Machine-learning estimates, not calculations

## LaMg(110) [Pm-3m] with a TaO2(100) [P42/mnm] overlayer
ML-r²SCAN+rVV10 results
ideal work of separation: 1.68 J/m²

## Se(10-10) [P3121] with an InP(111)B [F-43m] overlayer
ML-r²SCAN+rVV10 results
ideal work of separation: 0.85 J/m²